Estimates, from a fitted model

Columns: ML-estimated enthalpy of formation from the elements [eV/atom]; ML-estimated highest optical mode frequency [cm^-1]
ReBr₄ = -0.47 290
Immm Mo1.8Ir1.2 = -0.19 250
Sr₃Sb₂ = -1.14 150
Sr₁₀Si₃O₁₄F₄ = -3.50 950
ordered Cs₀.₂₅Li₀.₇₅TbS₂ = -2.11 340
Nb₃NiCe₂ = -0.14 260
CaCN = -0.66 2200
IrSb = -0.33 210